crystal; space group; functional; remark; result
orthorhombic Ca4 Co6 Ga6 Pd8 Zn1; Immm, orthorhombic; ML-r2SCAN meta-GGA; -; spin polarization of the density of states at the Fermi level -16 %
orthorhombic Cu2 Ni2 Ti1; Immm, orthorhombic; ML-r2SCAN meta-GGA; -; elastic anisotropy (universal index) 1.6
tetragonal Ag2 Hf2 Pt2 Rh2 Ti1; P42/mnm, tetragonal; ML-r2SCAN meta-GGA; -; E_coh (SOC) 5.6 eV per atom
monoclinic Mn1 Se12 Ti6; C2/m, monoclinic; ML-r2SCAN meta-GGA; -; elastic tensor component C33 80 GPa
monoclinic Ca3 Cu3 O16 Sb4; P21/c, monoclinic; ML-r2SCAN meta-GGA; -; elastic modulus 182 GPa
Sr7Li3TeP5; P-6m2; ML-r2SCAN+rVV10; -; energy separation between the two highest valence bands 0.01 eV
ruthenium(0001) in contact with Si-ended lanthanum oxyorthosilicate (010) (X1 oxyorthosilicate type); -; ML-r2SCAN+rVV10; this method failed a lab check; work of adhesion Wad (at most 2γ_metal) 1.1 J m⁻²
orthorhombic Cd1 Mg1 S2; Pna21, orthorhombic; ML-r2SCAN meta-GGA; -; Frohlich constant for electrons 0.8